Calculated results with some random noise added

1. MgO (Fm-3m), N on O's site next to Na on Mg's site: approximate DFT-HSE06 transition level below conduction band (+3/0) 5.53 eV
2. α-aluminum(III) oxide (R-3c), Si substitutional on Al neighboring a La substitutional on Al: approximate DFT-HSE06 transition level below conduction band (+1/-1) 1.17 eV
3. monoclinic HfO2 (P21/c), S on O's site next to interstitial Cu: approximate DFT-HSE06 (remark: S_O–Cu_i(+6) may not be converged; a level of S_O–Cu_i may be missing) transition level below conduction band (+6/+4) 4.66 eV